Rough figures, taken from calculations and perturbed at random.

The approximate PBE0 value of the binding energy (positive if they attract) (C_Si(0) + Ge_Si(0) → C_Si–Ge_Si(0)) for C replacing Si adjacent to Ge replacing Si in beta-Si₃N₄ (P6₃/m, hexagonal) is about 0.26 eV.
Within approximate HSE06+SOC, the hole barrier from the first layer into the second for the InGaAs (In content 75%)/InAlAs (In content 75%) heterojunction, coherently strained to (001)-oriented In₀.₇₅Al₀.₂₅As comes to about 0.09 eV.
The approximate HSE06 functional places the shift of the band offsets (GaAs less Ge) for O as an interstitial at the interface of GaAs on Ge(001) (1.55×10¹⁴ per cm²) (remark: a nearly equal site gives another shift) at about 0.1 eV.
The value we adopt for the approximate HSE06 metastable transition level below conduction band (+4/+3) of C replacing O adjacent to an O vacancy defect in monoclinic ZrO₂ (P2₁/c, monoclinic) is 2.68 eV.
At the approximate r2SCAN level, the unrelaxed work of separation for Y3Si on amorphous HfO2 (remark: a learned potential made the glass) is about 3.40 J/m².
We report the approximate r²SCAN+rVV10 with HSE06 band edges conduction offset (film less substrate) for an orthorhombic GdAlO₃(001)/cubic LiCl(100) junction (remark: 4f levels left out) as -0.9 eV.
The value we adopt for the approximate r2SCAN segregation energy per defect of a Σ5(310) Cu grain boundary with C at interstitial site 1 and O at the loose substitutional site is -0.70 eV.
